Predictions of a model fitted to DFT for real and hypothetical materials (not first-principles results):

## Be2CON2 (space group Pmc21), interstitial Zn
an ML model of the study of a defect (r2SCAN, against HSE06's band edges, with one trapped carrier's self-interaction removed) results
remark: further charges may be stable
defect's formation energy in mid-gap, under the growth that favours it: 5.98 eV

## La2MgTiO6 (space group C2/m), (001) surface
ML-DFT (r2SCAN) results
adsorption energy of O by r2SCAN: 2.13 eV